Estimated by a model fitted to DFT

| crystal | method | remark | work of separation [J/m²] |
|---|---|---|---|
| Pnma SrCO3(001)/Cmcm Ta3N5(001) | surrogate r2SCAN+rVV10 | - | 1.4 |
| Immm V3B4(001) on F-43m BN(110) | surrogate r2SCAN+rVV10 | this method failed a lab check: work of separation | 2.4 |